Estimates from a network trained on simulations for known or invented materials (not calculations)

At the ML-r2SCAN+rVV10 level, Ba5SrY15Mg3Te32 (space group I-4) shows a ρ of 5.48 g cm⁻³.
According to ML-r2SCAN, BaSc2Al2 (space group I4/mmm) has an imaginary part of the interband dielectric function at 5 eV of 5.49.